Calculated results with some random noise added

{"compound": "α-quartz SiO2", "space_group": "P3221", "system": "N_O-P_Si pair", "method": "approximate HSE06", "stabilization energy of the pair in N_O(-1) + P_Si(+1) → N_O–P_Si(0) [eV]": 2.17}